Estimates, from a fitted model

Columns: ML-estimated melting point [K]; ML-estimated total thermal conductivity [W/(m K)]; ML-estimated enthalpy of formation [eV atom⁻¹]; ML-estimated bulk modulus [GPa]
Zn0.2Ba0.8S | 1757 1.30 -2.11 47.9
TlPb2Br5 (thallium dilead pentabromide) | 652 0.358 -0.97 18.8
Sr2Ir2PdF14 | 858 1.35 -2.42 35.9
CsTe2 | 876 0.59 -0.70 14.2
hexagonal FeZr6Se2 [P-62m, no. 189] | 1943 9.1 -0.80 122
F6Na3Nd | 1175 2.05 -3.55 48.8
F2 | 78.0 2.33 -0.22 4.01
tetragonal YGa5Ni [P4/mmm, no. 123] | 1183 37.7 -0.49 91